| Crystal | Symmetry | System | Theory | Remark | Result |
|---|---|---|---|---|---|
| Ba2SrAs2 | Cmc21 | interstitial As | ML-HSE06 | further charges may be stable | transition level above valence band (+1/0) 0.63 eV |
| amorphous Y60Ni25Zr15 oxide | - | - | ML-r2SCAN with HSE06's shift | a learned potential made the glass; this method failed a lab check | estimated Tauc gap 4.56 eV |
| B in hcp Co at 750 K | - | - | ML-r2SCAN | - | free energy of segregation to grain boundaries -1.28 eV |
| ML MoSe2 contacted by HfN (100) | - | - | ML-r2SCAN+rVV10 with HSE06 band edges | this method failed a lab check | electron barrier 0.45 eV |
| Cu2 In5 K8 Te16 V1 | P-42m | - | ML-r2SCAN+rVV10 | - | estimated band gap 0.08 eV |
| Bi2 Mg2 O5 | P-1 | - | ML-r2SCAN | - | bulk modulus 60 GPa |
| BaIn4SbTe5O8 | P-42m | - | ML-r2SCAN | - | formation energy -1.33 eV/atom |
| InAlP (In content 31.25%)/GaAsP (P content 37.5%), (001) orientation, at the in-plane lattice constant of GaAs | - | - | ML-HSE06 + spin-orbit coupling | this method failed a lab check | hole barrier from the first layer into the second -0.70 eV |
| Cs2 F7 W1 | C2/c | - | ML-r2SCAN and HSE06 | - | electronic permittivity 2.21 |
| LiInSeS | P-3m1 | temperature: 300 | ML-r2SCAN | - | mean lattice thermal conductivity with one isotope of each element at 300 K by the Boltzmann equation in r2SCAN 5.8 W/(m K) |
| HfRh on a GaSb (110) substrate | - | - | ML-r2SCAN | - | interface energy 0.30 J/m² |
| amorphous silicon calcium tantalum oxynitride (Si0.75Ca0.15Ta0.1O1.072N0.552) | - | - | ML-r2SCAN | a learned potential made the glass | static dielectric constant 8.1 |
| Sc1 Sn4 V2 | I4/mmm | - | ML-r2SCAN | - | shear modulus 48.1 GPa |
| CaS (110) [F-43m] covered by tetragonal Ta4N5 (001) | - | - | ML-r2SCAN+rVV10 with HSE06 band edges | this method failed a lab check | electron barrier 1.23 eV |
| Cd3 In11 Sr6 Zr6 | Ccce | - | ML-r2SCAN | - | estimated band gap 0.00 eV |
| Al1 B2 Co1 Cr1 | Amm2 | - | ML-r2SCAN | - | shear modulus 163 GPa |
| LaHfH2 | P63/mmc | - | ML-r2SCAN | - | phonon-limited resistivity at 300 K 45.0 μΩ cm |
| SrIn2O4 | Fd-3m | (311) surface, from the bulk band edges | ML-r2SCAN | - | ionization energy 5.36 eV |
| cubic Co (111)/monoclinic LuNbO4 (22-1) stack | - | - | ML-r2SCAN+rVV10 | this method failed a lab check | work of separation 1.41 J/m² |
| ML GaTe contacted by VSe2 | - | - | ML-r2SCAN+rVV10 with HSE06 band edges | this method failed a lab check | electron barrier 1.41 eV |
| Ga3 Ti1 Zr2 | P4/mmm | - | ML-r2SCAN | - | shear modulus 62 GPa |
| (0001) Be1 Si1 Ta1 surface | P6_3/mmc | - | ML-r2SCAN | - | work function 4.28 eV |
| amorphous Hf51Co28Y21 oxynitride with 21% N | - | - | ML-r2SCAN | a learned potential made the glass | static dielectric constant 20.1 |
| Cu1 Ge3 Hg1 S7 | P1 | - | ML-r2SCAN+rVV10 | - | hole mass 2.20 m_e |